compound	theory	remark	work per unit area to separate the interface into two free surfaces [J m-2]
P4/mbm Nb3Si2(111) on P63mc ZnO(0001)A	ML-r²SCAN+rVV10	this method failed a lab check	3.0